Approximate values from a learned model for possibly hypothetical materials:

crystal & symmetry & system & functional & remark & result \\
\hline
Y$_6$WO$_{12}$ & R$\bar{3}$ & H interstitial ($\mathrm{H_{i}}$) & ML-HSE & further charges may be stable & (1+/0) level relative to the valence band maximum 3.51 eV \\
TaN(100) contact to 1L-WSSe (Se side down) & - & - & ML-r2SCAN+rVV10 with HSE06 band edges & this method failed a lab check & E$_c$ − E$_F$ at the interface 0.43 eV \\
non-crystalline Al-Zn-Sn-W-O (cation ratio Al:Zn:Sn:W = 35:33:22:10) & - & - & ML-r2SCAN+rVV10 & a learned potential made the glass & ΔE$_f$ -2.27 eV atom⁻¹ \\
(120) Nb$_3$Ir$_5$ surface & Fmm2 & - & ML-r²SCAN & - & γ$_{surf}$ 2.66 J/m^2 \\